A fitted model's guesses for real and hypothetical materials

With ML-r2SCAN, we obtain for LuSi on CdS(0001) an interfacial energy of -1.69 J/m2.
With ML-r2SCAN, we obtain for a film of Pd$_2$Si on β-Ga$_2$O$_3$(100) an interfacial energy of 0.83 J/m2.